Rough figures, taken from calculations and perturbed at random

compound	space group	system	method	remark	result
Ge-I	-	N–vacancy pair (N_Ge–V_Ge)	approximate hybrid DFT (HSE06)	-	binding energy (positive if they attract) (N_Ge(+1) + v_Ge(-1) → N_Ge–v_Ge(0)) 2 eV
HfO4Zr	Pc, monoclinic	defect pair of F substituting for O and a vacancy on the Zr sublattice (F_O–V_Zr), compositionally ordered alloy	approximate hybrid DFT (HSE06)	F_O–v_Zr can rearrange into a lower defect; v_Zr can rearrange into a lower defect	binding energy (positive if they attract) (F_O(+1) + v_Zr(-2) → F_O–v_Zr(-1)) 1.51 eV